Surrogate-model predictions for possibly hypothetical materials (not calculations)

When Hf4Al6PdPt (P3m1) is calculated with ML-r2SCAN meta-GGA, the reflectivity (633 nm) is 53.6 %.
When Ca2NiPtPd (Imm2) is calculated with ML-r2SCAN meta-GGA, the reflectivity (633 nm) is 50.1 %.
When La4MgSb (C2/c) is calculated with ML-r2SCAN meta-GGA, the reflectivity (633 nm) is 60.3 %.
We ran ML-r2SCAN meta-GGA on CuAu5Sn4 (Immm) and found that its reflectivity (633 nm) is 77.7 %.
When CaSrPt (P3m1) is calculated with ML-r2SCAN+rVV10, the reflectivity (633 nm) is 58.1 %.
We ran ML-r2SCAN+rVV10 on LiSbTe8Ir3 (P-4b2) and found that its reflectivity (633 nm) is 42.4 %.
We ran ML-r2SCAN meta-GGA on Sc12Ta6Se9N4O3 (Cmmm) and found that its reflectivity (633 nm) is 42.8 %.
When Ti2Pd4Cu3 (C2/m) is calculated with ML-r2SCAN meta-GGA, the reflectivity (633 nm) is 56.2 %.
We ran ML-r2SCAN meta-GGA on La3Ag8Bi (R3m) and found that its reflectivity (633 nm) is 60.6 %.
When CaZr2Cu9N2 (P6_3mc) is calculated with ML-r2SCAN meta-GGA, the reflectivity (633 nm) is 55.8 %.
We ran ML-r2SCAN+rVV10 on AgGe2TeSe2 (Cmc2_1) and found that its reflectivity (633 nm) is 29.1 %.
We ran ML-r2SCAN+rVV10 on La3ZrCu2Te2Rh2 (I4/mmm) and found that its reflectivity (633 nm) is 40.8 %.